{"compound": "LaScHg2Ge2", "space_group": "Pmm2", "method": "ML-r2SCAN+rVV10", "volume-specific absorption cross-section σ_abs/V of a small sphere in H₂O (400–700 nm) [μm²/μm³]": 11.9}